crystal & space group & case & functional & result \\
\hline
BeSeO₄ & I4̄ & - & ML-r²SCAN+rVV10 & estimated direct band gap 5.42 eV \\
BeAlCN₃ & Cc & - & ML-r2SCAN & largest longitudinal piezoelectric stress constant 0.91 C/m² \\
Sr₂SiS₄ & P2₁/m & at 300 K & ML-r²SCAN+rVV10 & phonon thermal conductivity parallel to c 1.00 W/m-K \\
BaBeGe & R-3m & - & ML-r2SCAN & longitudinal wave velocity 4.21 km s⁻¹ \\